tetragonal ScHf₂Ga₉ (#123), V_{Hf}×, Hf-rich by ML-r2SCAN => E_form 1.3 eV
C2H6FeO6 (P21/c), neutral C vacancy, C-rich by ML-r2SCAN+U => E_form 1.0 eV
hexagonal LiBa₂CaS (#194), V_{S}×, S-rich by ML-r2SCAN+rVV10 => E_form 5.1 eV
orthorhombic WLaGe (#62), V_{W}×, W-rich by ML-r2SCAN => E_form 0.7 eV